Estimates for ideal, clean interfaces

film of Nb5Si3 (100) on Ho (10-10) | ML-predicted r2SCAN+rVV10 | work of separation W_sep: 3.3 J/m^2
film of Co2MnAl (110) on Bi2O2Se (103) | ML-predicted r2SCAN+rVV10 (remark: this method failed a lab check: work of separation) | work of separation W_sep: 1.6 J/m^2
film of V (100) on tetragonal PbTiO3 (100) | ML-predicted r2SCAN+rVV10 (remark: this method failed a lab check: work of separation) | work of separation W_sep: 3.1 J/m^2
film of Sc2C (01-11) on cubic CdSe (110) | ML-predicted r2SCAN+rVV10 (remark: this method failed a lab check: work of separation) | work of separation W_sep: 1.8 J/m^2
film of HoTl (111) on Pt (100) | ML-predicted r2SCAN+rVV10 | work of separation W_sep: 4.6 J/m^2
film of NiSi (011) on YSi (001) | ML-predicted r2SCAN+rVV10 | work of separation W_sep: 2.6 J/m^2
film of HoRh (111) on DyH2 (111) | ML-predicted r2SCAN+rVV10 | work of separation W_sep: 2 J/m^2
film of Pb (100) on MoP (10-11) | ML-predicted r2SCAN+rVV10 | work of separation W_sep: 2 J/m^2
film of Sc5Ge3 (10-10) on TaB (010) | ML-predicted r2SCAN+rVV10 | work of separation W_sep: 3.9 J/m^2
film of ZrMo2 (110) on TeO3 (01-12) | ML-predicted r2SCAN+rVV10 (remark: this method failed a lab check: work of separation) | work of separation W_sep: 8.2 J/m^2
film of NiAs (10-11) on MoSi2 (101) | ML-predicted r2SCAN+rVV10 | work of separation W_sep: 2.7 J/m^2
film of Ag (110) on Fe3O4 (100) | ML-predicted r2SCAN+rVV10 | work of separation W_sep: 1.3 J/m^2
P4/nmm SnO(001) on P4/nmm BiOI(001) | ML-predicted r2SCAN+rVV10 | work of separation W_sep: 0.2 J/m^2
film of Sn (100) on B6O (01-12) | ML-predicted r2SCAN+rVV10 (remark: this method failed a lab check: work of separation) | work of separation W_sep: 2 J/m^2
film of Gd2BiO2 (103) on Hf5Ge3 (10-11) | ML-predicted r2SCAN+rVV10 | work of separation W_sep: 2.3 J/m^2
film of TiB2 (0001) on Os (0001) | ML-predicted r2SCAN+rVV10 | work of separation W_sep: 6.2 J/m^2
Pm-3m CuAu3(100) on Fd-3m MgCu2(100) | ML-predicted r2SCAN+rVV10 | work of separation W_sep: 3.1 J/m^2
film of ZrB2 (10-11) on YMg (110) | ML-predicted r2SCAN+rVV10 | work of separation W_sep: 2.6 J/m^2
R-3m As(0001) on P6/mmm HfB2(0001) | ML-predicted r2SCAN+rVV10 | work of separation W_sep: 2.2 J/m^2
film of TiAl (001) on Co2Si (100) | ML-predicted r2SCAN+rVV10 | work of separation W_sep: 5.5 J/m^2
P63/mmc Ti2GaN(0001) on P21/c Sr2B2O5(101) | ML-predicted r2SCAN+rVV10 (remark: this method failed a lab check: work of separation) | work of separation W_sep: 0.6 J/m^2
film of Ga2AsP (001) [zincblende (100)] on Ba2HfS4 (001) | ML-predicted r2SCAN+rVV10 | work of separation W_sep: 0.6 J/m^2
film of Mg2NF (101) on AgAlSe2 (110) | ML-predicted r2SCAN+rVV10 | work of separation W_sep: 1.4 J/m^2
Tl(0001) on TaC(110) (rock salt structure) | ML-predicted r2SCAN+rVV10 (remark: this method has passed no lab check, and failed one on pairs that react) | work of separation W_sep: 1.9 J/m^2
film of Nb5Se4 (100) on Mg (10-10) | ML-predicted r2SCAN+rVV10 | work of separation W_sep: 0.6 J/m^2
film of Ca4Sb2O (001) on CaBr2 (010) | ML-predicted r2SCAN+rVV10 | work of separation W_sep: 0.2 J/m^2
I4/mmm NbPd3(001) on Fm-3m Li2O(111) | ML-predicted r2SCAN+rVV10 (remark: this method failed a lab check: work of separation) | work of separation W_sep: 1.4 J/m^2
film of Gd2BiO2 (101) on Hf5Te4 (110) | ML-predicted r2SCAN+rVV10 | work of separation W_sep: 1.1 J/m^2
film of MnSb (10-10) on Ba3MgNb2O9 (11-20) | ML-predicted r2SCAN+rVV10 (remark: this method failed a lab check: work of separation) | work of separation W_sep: 0.9 J/m^2
film of Y4C5 (110) on hexagonal CdS (11-20) | ML-predicted r2SCAN+rVV10 (remark: this method failed a lab check: work of separation) | work of separation W_sep: 1.3 J/m^2
Cmcm ZrSi2(001) on P-3m1 SrMg2N2(10-11) | ML-predicted r2SCAN+rVV10 (remark: this method failed a lab check: work of separation) | work of separation W_sep: 1.7 J/m^2
P63/mmc Co(10-10) on P21/c Bi2O3(010) | ML-predicted r2SCAN+rVV10 (remark: this method failed a lab check: work of separation) | work of separation W_sep: 1.1 J/m^2